Estimates, from a fitted model

For each compound: ML-estimated thermal conductivity [W/(m K)]; ML-estimated volume per atom [Å³]
CaZr4(NiO4)3: 2.87, 11.16
Sr4Sn3S10: 1.05, 24.2
I41/a Na2YDyF8: 3.46, 12.92
MgLa2S4: 1.51, 23.4
Ca2BaP2: 3.34, 30.5
Ti3Ni3Sb4: 4.58, 17.22
P-1 CuAs2F12: 2.07, 13.12
Cu0.414Tl0.036Ag0.5InTe2: 1.37, 31.4